ML estimates for real and hypothetical materials (not simulated directly):

Within ML-r²SCAN, the (001) surface of V3Se4 (C2/m) is found to have a work function of 4.85 eV.